Approximate values: calculated results with some random noise added.

Applied to an orthorhombic Sb₂S₃(100)/tetragonal SmSF(001) junction (remark: 4f levels left out), approximate r2SCAN+rVV10 with HSE06 band edges gives the barrier height for holes going from the film to the substrate as 0.80 eV.
For reference, the approximate HSE06 dopant energy on the N sublattice deep inside GaN, relative to the primary interface site for the Al₀.₂₅Ga₀.₇₅N/GaN(0001) heterostructure with an interfacial N atom replaced by O (2D concentration of 2.85×10¹⁴ atoms per cm²) is 0.0 eV.
The table lists the approximate HSE06 segregation energy from bulk Si for Tl_Ge or Tl_Si at the Si₀.₅Ge₀.₅/Si(110) interface (2D concentration of 1.19×10¹⁴ atoms per cm²) (remark: the alloy is an ordered stand-in) as -0.29 eV.
As for the fcc Pd(111)/rhombohedral MgTiO₃(0001) interface (remark: this method failed a lab check: work of separation), the work of separation W_sep with approximate r2SCAN+rVV10 comes out at 1.0 J/m^2.
Q: What is the approximate HSE06 segregation energy from bulk Si for the Si-on-Si₀.₇₅Ge₀.₂₅(001) heterojunction with Bi incorporated on an interfacial Ge or Si lattice site (2D concentration of 1.66×10¹⁴ atoms per cm²) (remark: the alloy is an ordered stand-in)? A: 0.03 eV.
System: a C–Ga defect pair (C_Ge–Ga_Ge) in Ge (germanium); functional: approximate HSE06; association energy (neutral defects, > 0 is attractive): about 0.1 eV.
For reference, the approximate HSE06 with spin–orbit coupling ΔSBH for electrons for wide sample 1 of the contact of amorphous Ti₀.₅₀Si₀.₅₀ on silicon with Si replaced by Sb at plane 5, site 8 (4 Si neighbours) is -0.50 eV.
Turning to an In–S defect pair (In_Ge–S_Ge) in Ge (germanium) (remark: a level of In_Ge–S_Ge(-1) may be missing), the approximate HSE06 charge-state transition level (0/-) under the CBM amounts to about 0.51 eV.
The segregation energy relative to the bulk obtained with approximate r2SCAN (VASP, relaxed, k points: 4) for the B-on-Si defect in atomic layer 3 (site 1, next to 4 Si atoms) of the Si/amorphous Zr₀.₅₀Si₀.₅₀ junction, sample 3 is -0.03 eV.
Result for N on Se's site next to N on Se's site in 2H-WSe2 (P63/mmc) (remark: N_Se–N_Se(-1) has its parts in two layers; N_Se–N_Se(-2) has its parts in two layers), approximate HSE06 level, charge-state transition level (-/2-) under the CBM: 1.52 eV.
Here the work of separation W_sep for the tetragonal TiAl(101)/cubic NiAl(110) interface is given by approximate r2SCAN+rVV10 as about 2.92 J/m^2.
Next is PbI2 on Sb2Te2Se (remark: this method failed a lab check: barrier for holes), where approximate r2SCAN+rVV10 with HSE06 band edges puts the barrier height for holes going from the bottom layer to the top layer at 1.05 eV.
The approximate HSE06 number for the charge-state transition level (0/-) under the CBM of N replacing O (N_O) in theta-aluminum oxide is about 4.26 eV.
Result for a Sc–Sc defect pair (Sc_Ti–Sc_Ti) in antiferrodistortive STO (remark: sensitive to the host's soft mode; the perfect host can distort, which the reference lacks), approximate r²SCAN level, charge-state transition level (0/2-) referenced to the VBM: about 0.38 eV.
For F on O's site next to N on O's site in rhombohedral LaAlO3 (R-3c) (remark: the host may rearrange around F_O–N_O(+3); the host may rearrange around F_O–N_O(+2)), the charge-state transition level (3+/2+) referenced to the VBM expected from approximate PBE0 is 2.47 eV.
